Estimated by a model fitted to DFT

Crystal	Method	Remark	Result
cubic TiIr$_3$ (110)/orthorhombic yttrium orthoaluminate (100) interface	estimated r2SCAN+rVV10	this method failed a lab check: work of separation	separation work 2.58 J/m2
film of rhodium (001) on Zr-terminated orthorhombic perovskite-structured strontium zirconate (010)	estimated r2SCAN+rVV10	this method failed a lab check: a work of adhesion's change between two substrates	ideal work of separation (W$_{sep}$) 1.71 J/m2